Estimates, from a fitted model

ML-estimated band gap [electron-volts]:
GdNdO$_{8}$Sb$_{2}$ | 3.96
Ba$_{0.02}$Fe$_{1.98}$O$_{3}$ | 2.13
Rh0.1Ru0.9S1.97 | 1.25
Pm$\bar{3}$m CsSnCl$_{0.6}$Br$_{2.4}$ | 2.06
AgBiTe$_{0.6}$Se$_{0.4}$O | 0.65
CsPRuO5 | 1.39
Li0.3Cu1.7SnS3 | 1.08
GaNaSe$_{2}$ | 2.93